Calculated results with some random noise added

Crystal, System, Functional, Transition level below conduction band (+3/+2) [eV]
4H-SiC, P on C's site next to a vacancy of C, approximate HSE06, 1.6